Rough figures, taken from calculations and perturbed at random

1. HfO2 in Pca21, nearest-neighbor pair of a missing O atom and Mg substituting for Hf: approximate HSE06 -1/-2 level, VBM-referenced 4.08 eV